# Learned estimates of DFT results

We ran ML-r²SCAN on the monoclinic PbCr8Ti7O24 (001) surface (#13) (from the bulk band edges) and found that its ionization potential is 4.02 eV.

When the tetragonal LiAsN2 (110) surface (#122) (from the bulk band edges) is calculated with ML-HSE, the ionization potential is 7.06 eV.

When the monoclinic Li2CoS2O8 (10-2) surface (#14) (from the bulk band edges) is calculated with ML-HSE, the ionization potential is 8.22 eV.

When the monoclinic Ta2O5 (311) surface (#15) (from the bulk band edges) is calculated with ML-HSE, the ionization potential is 8.78 eV.

We ran ML-r²SCAN on the orthorhombic ThSiC2 (110) surface (#64) (from the bulk band edges) and found that its ionization potential is 3.55 eV.

We ran ML-HSE on the tetragonal SrTiO3 (100) surface (#99) (from the bulk band edges) and found that its ionization potential is 6.26 eV.

We ran ML-HSE on the cubic perovskite MgCsF3 (210) surface (from the bulk band edges) and found that its ionization potential is 8.63 eV.

When the (11-1) surface of CsSc6VCu2O13 (C2/c) (from the bulk band edges) is calculated with ML-r²SCAN, the ionization potential is 4.03 eV.

When the tetragonal GaNi2AgS4 (102) surface (#121) (from the bulk band edges) is calculated with ML-HSE, the ionization potential is 6.45 eV.

We ran ML-r²SCAN on the (21-30) surface of AgScTiS4 (P63) (from the bulk band edges) and found that its ionization potential is 5.90 eV.

When the rhombohedral LaTlTe2 (21-31) surface (#166) (from the bulk band edges) is calculated with ML-r²SCAN+rVV10, the ionization potential is 4.26 eV.

We ran ML-r²SCAN+U on the monoclinic VCuKF7 (100) surface (#15) (from the bulk band edges) and found that its ionization potential is 6.71 eV.

When the orthorhombic SrLiSb (001) surface (#62) (from the bulk band edges) is calculated with ML-HSE, the ionization potential is 2.40 eV.

We ran ML-HSE on the rhombohedral SnNiF6 (0001) surface (#148) (from the bulk band edges) and found that its ionization potential is 11.12 eV.

We ran ML-r²SCAN on the tetragonal YAsO4 (101) surface (#88) (from the bulk band edges) and found that its ionization potential is 6.52 eV.

When the aragonite-type LaBO3 (011) surface (from the bulk band edges) is calculated with ML-HSE, the ionization potential is 6.19 eV.